Machine-learning estimates, not calculations

estimated HSE06 gives the manganese-copper pair (Mn_La–Cu_i) in hexagonal La2O3 a binding energy (positive if they attract) (Mn_La(-2) + Cu_i(0) → Mn_La–Cu_i(-2)) of 1.22 eV.
ML-estimated HSE06 gives the indium-scandium pair (In_Ga–Sc_Ga) in GaAs a binding energy (positive if they attract) (Fermi level at the conduction band's bottom) of -0.01 eV.
surrogate HSE06 predicts that In on Hf's site next to interstitial K in monoclinic HfO2 (P21/c) has a binding energy (positive if they attract) (In_Hf(-1) + K_i(-1) → In_Hf–K_i(-2)) of 0.5 eV.
ML-r2SCAN gives Ta_i diffusion in Al2O3 (#12) (θ-phase, charge state +2) a migration barrier of 1.42 eV.
ML-estimated r2SCAN gives Pt migration by the interstitial mechanism in ZrO2 (P42/nmc) (tetragonal, charge +4) a migration barrier of 2.89 eV.
surrogate HSE06 gives the arsenic-calcium pair (As_N–Ca_B) in h-BN (#194) a binding energy (positive if they attract) (As_N(+2) + Ca_B(+1) → As_N–Ca_B(+3)) of 3.38 eV.
ML-HSE06 gives C on In's site next to Se on P's site in zinc-blende InP (F-43m) a binding energy (positive if they attract) (between neutral defects) of 1.16 eV.
ML-estimated HSE06 gives F on O's site next to Se on O's site in wurtzite ZnO (P63mc) a binding energy (positive if they attract) (Fermi level at mid-gap) of 0.08 eV.
ML-estimated r2SCAN gives Ru_i diffusion in BeO (#186) (wurtzite, charge state 0) a migration barrier of 1.12 eV.
ML-estimated r2SCAN predicts that the tantalum–vacancy pair moving on the gold sublattice in Au has a migration barrier of 1.12 eV.
estimated HSE06 predicts that the lanthanum-magnesium pair (La_Ce–Mg_Ce) in ceria (CeO2) (#225) has a binding energy (positive if they attract) (La_Ce(0) + Mg_Ce(+1) → La_Ce–Mg_Ce(+1)) of 0.93 eV.
surrogate HSE06 gives the tantalum-vacancy pair (Ta_Al–Vac_Al) in AlN a binding energy (positive if they attract) (Ta_Al(+2) + v_Al(-2) → Ta_Al–v_Al(0)) of 2.82 eV.
estimated HSE06 gives Ba on Sn's site next to Ti on Sn's site in rutile SnO2 (P42/mnm) (remark: shallow levels aren't counted) a transition level above valence band (0/-1) of 1.18 eV.
estimated r2SCAN gives Pd_i diffusion in Ga2O3 (#12) (β-phase, charge state +2) a migration barrier of 0.92 eV.
ML-estimated HSE06 predicts that the antimony-chromium pair (Sb_Si–Cr_i) in Si (remark: shallow levels aren't counted) has a transition level above valence band (+2/+1) of 0.7 eV.
ML-HSE06 gives the scandium-copper pair (Sc_C–Cu_i) in 4H-SiC (remark: shallow levels aren't counted) a transition level above valence band (+1/0) of 1.27 eV.